Estimates, from a fitted model

# ML-estimated band gap energy [electronvolts]; ML-estimated melting point [K]; ML-estimated formation enthalpy [eV/atom]; ML-estimated highest phonon frequency [cm⁻¹]
Sr8.007Ge1.943Si0.1Bi7.949S24 = 1.44 1242 -1.14 400
KRb12Mn3SnBr21 = 3.59 758 -1.73 190
Ba1.724H2.447F0.04Cl0.96 = 3.21 1090 -1.33 930
Ga2HgGeSe6 = 2.00 1055 -0.55 310
orthorhombic Cu2CdGe0.91Sn0.09Se4 [#31] = 1.28 1093 -0.40 270
NdRbMo2S8 = 1.85 1146 -1.04 500
Ba2HoGaTe5 = 1.09 1404 -1.46 210
CuGa0.6Cr0.4O2 = 2.86 1759 -1.66 750